A fitted model's guesses for possibly hypothetical materials (not simulated directly)

| crystal | symmetry | method | Young's modulus (Y) [GPa] |
|---|---|---|---|
| LuCrB2 | Pnma | ML-GGA-PBEsol | 324 |
| In2Au5Ge | P1, triclinic | ML-r²SCAN | 40 |
| Zn5InMo2Pd2Rh4 | R3m | ML-r²SCAN | 171 |
| NiKO2 | C2/m, monoclinic | ML-r2SCAN+U | 72 |
| TiSe3O8 | Ia-3 | ML-r²SCAN | 76 |
| ReCuF6 | R-3, rhombohedral | ML-r²SCAN | 40 |
| Ba2Sr2Te3Se3 | P63 | ML-r2SCAN+rVV10 | 40 |
| FHf2TiRe5 | Cmcm, orthorhombic | ML-r²SCAN | 268 |
| Ti6Al2CoC3 | P2/m | ML-r²SCAN | 268 |
| Ni3Cd2La2O8 | Cmcm, orthorhombic | ML-r2SCAN+U | 151 |
| AlAuZr | P63mc, hexagonal | ML-r²SCAN | 188 |
| Sn5Ag2Fe7MnN | Fmm2, orthorhombic | ML-r²SCAN | 108 |
| Sc5Ca5Sb6 | Pc, monoclinic | ML-r2SCAN+rVV10 | 87 |
| Ga4Mg2Ca3 | C2/m, monoclinic | ML-r2SCAN+rVV10 | 75 |
| Ti2CaSiC8 | Pmmn, orthorhombic | ML-r²SCAN | 204 |
| C3H6BiI2NSe2 | C2/c, monoclinic | ML-r2SCAN+rVV10 | 16 |